About these data: all values are estimated by a machine-learned model of the named method and are neither calculated nor measured. Some random noise has been added.

For anti-CdI2-structured Ta₂C(0001) covered first with Si at a dose of 3.0e14 cm^-2 and then with Nb(110) (remark: not checked against measurements), the interfacial work of separation (both surfaces relaxed, impurity retained by the one that binds it more strongly) at the ML-predicted r2SCAN meta-GGA level of theory is about 3.8 J/m2.
ML-predicted HSE06 hybrid DFT puts the complex binding energy (isolated defects minus complex) for neutral defects for W on Ge's site next to Zr on Ge's site in zinc-blende SiGe (F-43m, an ordered alloy) at 0.8 eV.
At the ML-predicted r2SCAN meta-GGA level, the solute segregation energy (energy with the dopant at its preferred interface site less that with it in the semiconductor) for interstitial Ti at the buried interface of Re-covered Si(111) (remark: an idealized interface) is -0.8 eV.
The ML-predicted HSE06 hybrid DFT E_bind (neutral defects, > 0 is attractive) for a defect pair of Si-site Ca and Si-site Cr (Ca_Si–Cr_Si) in zinc-blende Si0.5Ge0.5 (alloy with ordered site occupancy) is 0.8 eV.
Turning to the (B(i)–C(i)) defect complex in zinc-blende Si0.5Ge0.5 (F-43m, ordered arrangement of the alloy atoms), the ML-predicted HSE06 hybrid DFT Eb for neutral defects (positive if bound) amounts to about 2.8 eV.
ML-predicted HSE06 hybrid DFT predicts the complex binding energy for neutral defects (energy released on pairing) for Cu on Ge's site next to Zr on Ge's site in diamond-cubic Ge (Fd-3m) to be 1.18 eV.
Within ML-predicted r2SCAN meta-GGA, the minimum segregation energy (interface minus semiconductor interior, at the most favourable site) for the Be_Ge substitutional defect in the interfacial region of EuSi₂/Ge(110) (remark: an idealized interface) comes to about -1.2 eV.
We report the ML-predicted r2SCAN meta-GGA interfacial segregation energy for the Sc interstitial located at the Ge(111)/Sn (white tin) boundary (remark: an idealized interface) as -2.57 eV.
Q: What is the ML-predicted HSE06 hybrid DFT complex binding energy (neutral pair from neutral constituents, > 0 is attractive) for the Be-As pair (Be_In–As_O) in monoclinic InGaZnO4 (indium gallium zinc oxide) (P2/m, monoclinic, alloy with ordered site occupancy)? A: about 1.94 eV.
For the Zr_Mg–Zr_Mg pair in rock-salt magnesium oxide, the binding energy of the complex (positive means attraction) for neutral pair from neutral constituents expected from ML-predicted HSE06 hybrid DFT is about 2.0 eV.
